Machine-learning estimates, not calculations

cubic yttrium oxide (space group Ia-3, no. 206), S_i migration, bixbyite, net charge 0
functional: estimated r2SCAN
migration barrier: 1.21 eV

wurtzite aluminum nitride, carbon-germanium pair (C_Al–Ge_Al)
functional: ML-predicted HSE06
binding energy (positive if they attract) (C_Al(-1) + Ge_Al(+1) → C_Al–Ge_Al(0)): 1.01 eV